Surrogate-model predictions

## c-Si, sodium at an interstitial site paired with cobalt at an interstitial site
surrogate hybrid DFT (HSE06) results
binding energy for neutral pair from neutral constituents (isolated defects minus complex): 0.23 eV